1. amorphous Si0.3Ge0.3B0.22P0.18O1.98: ML-r2SCAN+rVV10 (remark: a learned potential made the glass) formation energy per atom -2.35 eV per atom
2. amorphous Ca0.51Ta0.31Nb0.18O1.73: ML-r2SCAN+rVV10 (remark: a learned potential made the glass) formation energy per atom -3.18 eV per atom
3. amorphous Ni0.8B0.14Ge0.06: ML-DFT-r2SCAN (remark: a learned potential made the glass) formation energy per atom -0.06 eV per atom
4. amorphous Si0.49Ni0.44Nb0.07: ML-DFT-r2SCAN (remark: a learned potential made the glass) formation energy per atom -0.32 eV per atom